formula	symmetry	theory	r2SCAN-calculated average linear thermal expansivity at T = 300 K [ppm/°C]
Sc5Nb3BC4	R-3m	ML-r2SCAN, quasi-harmonic to first order	6.1
Mg2Hf7O16	R-3	ML-r2SCAN, quasi-harmonic to first order	7.6
ScNb2GeC	Cmcm	ML-r2SCAN, quasi-harmonic to first order	6.7
PaB2	I4/mmm	ML-r2SCAN, quasi-harmonic to first order	5.7